{"compound": "intermetallic V₃Ga₂Fe₆Ni", "space_group": "Cmmm", "method": "ML-r2SCAN meta-GGA", "bare plasma frequency ωpl [eV]": 2.67}
{"compound": "La₂RhPt₃Si₄ (lanthanum rhodium platinum silicide)", "space_group": "P4̄m2", "method": "ML-r2SCAN meta-GGA", "bare plasma frequency ωpl [eV]": 3.98}
{"compound": "Sr3Ca9Zr3Cu12Ni2", "space_group": "I-42m", "method": "ML-r2SCAN meta-GGA", "bare plasma frequency ωpl [eV]": 2.18}
{"compound": "Pd₁₁Ag₂Se₂S₄", "space_group": "P2₁", "method": "ML-r2SCAN+rVV10", "bare plasma frequency ωpl [eV]": 1.98}